Within ML-HSE06+D3, monoclinic In₃As₃Se₄S₈ in No. 5 is found to have a ρ_calc of 4.24 g/cc.
V3GaSnGe4 in Imm2 was studied in ML-r2SCAN, where its ρ_calc equals 7.31 g/cc.
cubic La₁₂Pd₆In in No. 204 was studied in ML-r2SCAN, where its ρ_calc equals 7.01 g/cc.
Within ML-r2SCAN, tetragonal Zr₈Ga₂Ni₃Ag₄ in No. 99 is found to have a ρ_calc of 7.94 g/cc.